Estimates, from a fitted model

For each compound: ML-estimated bulk modulus K [gigapascals]; ML-estimated heat conductivity [W/(m K)]; ML-estimated Young modulus [GPa]; ML-estimated shear modulus G [GPa]
Cd2Si 63, 7.4, 83, 33
FeSb2Te4 (P42/mbc, no. 135) 26, 1.13, 34.6, 13
Te3P2 28, 1.65, 43.6, 17
PdRh3 (Pm-3m, no. 221) 240, 124, 300, 120
Gd3Ta3Fe3PO19 150, 2.44, 154, 59
Sm2Pd3Al9 100, 26.8, 158, 63
Ba2FeKO6 (P21/c, no. 14) 53, 1.46, 57, 22
Pr2As2RuI3O17 56, 1.68, 71, 28